ML estimates for real and hypothetical materials (not first-principles results).

| Compound | Method | Remark | Change in threshold voltage [V] |
|---|---|---|---|
| a-SiO2/(Ga,Pm)Ox/a-HfO2 (Ga:Pm = 75:25 in the interlayer) | ML-r2SCAN | a learned potential made the glass; this method failed a lab check; the HfO2 is largely crystalline | -0.101 |
| a-SiO2/(Be,Ti)Ox/a-HfO2 (Be:Ti = 75:25 in the interlayer) | ML-r2SCAN | a learned potential made the glass; this method failed a lab check; the HfO2 is largely crystalline | 0.117 |